Mn₂FeSi₆ [No. 21] by ML-DFT-r2SCAN → Im ε_inter at ħω = 0.5 eV 12.9
CaPt2RhCu2 [Imma] by ML-DFT-r2SCAN → Im ε_inter at ħω = 0.5 eV 70
Ca₂Pd₃HSi₄ [No. 115] by ML-DFT-r2SCAN → Im ε_inter at ħω = 0.5 eV 63
Ag2InS3 [Cc] by ML-DFT-r2SCAN → Im ε_inter at ħω = 0.5 eV 20.1
Y₄CoP [No. 51] by ML-DFT-r2SCAN → Im ε_inter at ħω = 0.5 eV 41.6
Zr3Re5Be [R-3] by ML-DFT-r2SCAN → Im ε_inter at ħω = 0.5 eV 90
Nb6PtAs [Pm-3] by ML-DFT-r2SCAN → Im ε_inter at ħω = 0.5 eV 103
Sc₅ZrAu₆ [No. 71] by ML-DFT-r2SCAN → Im ε_inter at ħω = 0.5 eV 87
Mg₂Mn₃Sn₂ [No. 2] by ML-DFT-r2SCAN → Im ε_inter at ħω = 0.5 eV 53
Ba3Ag4Zn2In2 [P-3m1] by ML-DFT-r2SCAN → Im ε_inter at ħω = 0.5 eV 61
Y₉Zr₆Ga₈Ge₄ [No. 12] by ML-DFT-r2SCAN → Im ε_inter at ħω = 0.5 eV 52
Ti2Co6BTeC [Pnma] by ML-DFT-r2SCAN → Im ε_inter at ħω = 0.5 eV 37.8
La₆CoPt₂ [No. 14] by ML-DFT-r2SCAN → Im ε_inter at ħω = 0.5 eV 88
Yb₂Mg₃SbPt₄ [No. 115] by ML-DFT-r2SCAN → Im ε_inter at ħω = 0.5 eV 85
SrLa₅Zn₆ [No. 65] by ML-DFT-r2SCAN → Im ε_inter at ħω = 0.5 eV 57
Sc₁₂Ag₃Pd₅Pt₄ [No. 9] by ML-DFT-r2SCAN → Im ε_inter at ħω = 0.5 eV 99